Surrogate-model predictions

Crystal & Symmetry & System & Method & Binding energy (attraction positive) for Hf_In(+1) + Li_i(+1) → Hf_In–Li_i(+2) [eV] \\
\hline
zinc-blende InP & F-43m & Li_i interstitial beside hafnium on the indium site & ML-HSE06 & -0.35 \\